Surrogate-model predictions

Calculations on CaAl$_{4}$O$_{7}$(100) with a CaTe(100) overlayer with surrogate r2SCAN+rVV10 yield a work of separation per unit area of 0.72 J/m².
Calculations on TiTc(111) with a NbSe$_{2}$(0001) overlayer with surrogate r2SCAN+rVV10 yield a work of separation per unit area of 2.45 J/m².
With surrogate r2SCAN+rVV10, we obtain for YIr$_{2}$(110) with an Y$_{2}$C(0001) overlayer a work of separation per unit area of 3.3 J/m².
With surrogate r2SCAN+rVV10, we obtain for ZnAl$_{2}$Se$_{4}$(100) with a PrSF(001) overlayer a work of separation per unit area of 0.32 J/m².